Calculated results with some random noise added

Task: estimate the approximate DFT-HSE06 result for a defect pair of an Y substitutional on Hf and a N substitutional on O in polar orthorhombic hafnium oxide in Pca21.
Answer: binding energy of the complex (> 0 is attractive) for N_O⁻¹ + Y_Hf⁻¹ → (N_O–Y_Hf)⁻² -0.18 eV